# Output of a DFT surrogate for real and hypothetical materials (not calculations)

Calculations on amorphous Pt80Co16B4 with ML-DFT-r2SCAN (remark: a learned potential made the glass) yield an energy of formation ΔEf of -0.08 eV per atom.

Calculations on amorphous gold-nickel-iron-boron (32 at.% Au, 30 at.% Ni, 29 at.% Fe and 9 at.% B) with ML-DFT-r2SCAN (remark: a learned potential made the glass) yield an energy of formation ΔEf of 0.04 eV per atom.

With ML-DFT-r2SCAN, we obtain for amorphous iron-nickel-phosphorus (86 at.% Fe, 8 at.% Ni and 6 at.% P) (remark: a learned potential made the glass) an energy of formation ΔEf of 0.04 eV per atom.

With ML-r2SCAN+rVV10, we obtain for amorphous Ni39S36Al25 oxide (remark: a learned potential made the glass) an energy of formation ΔEf of -2.23 eV per atom.

With ML-r2SCAN+rVV10, we obtain for amorphous Zr58Te42 oxynitride with 50% N (remark: a learned potential made the glass) an energy of formation ΔEf of -1.81 eV per atom.

With ML-r2SCAN+rVV10, we obtain for melt-quenched amorphous indium-germanium-selenium-sulfur (13 at.% In, 50 at.% Ge, 12 at.% Se and 25 at.% S) (remark: a learned potential made the glass) an energy of formation ΔEf of -0.15 eV per atom.

Calculations on amorphous aluminum-boron-carbon (80 at.% Al, 17 at.% B and 3 at.% C) with ML-DFT-r2SCAN (remark: a learned potential made the glass) yield an energy of formation ΔEf of 0.10 eV per atom.

With ML-r2SCAN+rVV10, we obtain for melt-quenched amorphous Ge-doped WO₃ (6 cation % Ge) (remark: a learned potential made the glass) an energy of formation ΔEf of -2.18 eV per atom.

With ML-r2SCAN+rVV10, we obtain for amorphous La60Al25W15 oxide (remark: a learned potential made the glass) an energy of formation ΔEf of -3.39 eV per atom.

With ML-r2SCAN+rVV10, we obtain for melt-quenched amorphous (Ti₀.₇₅Zr₀.₂₅)O₂ (remark: a learned potential made the glass) an energy of formation ΔEf of -3.40 eV per atom.

With ML-r2SCAN+rVV10, we obtain for melt-quenched amorphous Hf₃₃.₅Sn₅O₃₀.₈N₃₀.₈ (remark: a learned potential made the glass) an energy of formation ΔEf of -2.49 eV per atom.

With ML-r2SCAN+rVV10, we obtain for amorphous Si68Al17La15 oxynitride with 46% N (remark: a learned potential made the glass) an energy of formation ΔEf of -2.22 eV per atom.

Calculations on amorphous iron-cobalt-boron (90 at.% Fe, 5 at.% Co and 5 at.% B) with ML-DFT-r2SCAN (remark: a learned potential made the glass) yield an energy of formation ΔEf of 0.10 eV per atom.

With ML-DFT-r2SCAN, we obtain for amorphous tungsten-titanium-yttrium-lanthanum (62 at.% W, 18 at.% Ti, 12 at.% Y and 8 at.% La) (remark: a learned potential made the glass) an energy of formation ΔEf of 0.38 eV per atom.

With ML-r2SCAN+rVV10, we obtain for melt-quenched amorphous iron-calcium-tellurium (24 at.% Fe, 6 at.% Ca and 70 at.% Te) (remark: a learned potential made the glass) an energy of formation ΔEf of -0.11 eV per atom.

Calculations on amorphous Ti69H31 at 2.046 g/cm³ with ML-r2SCAN+rVV10 (remark: a learned potential made the glass) yield an energy of formation ΔEf of -0.17 eV per atom.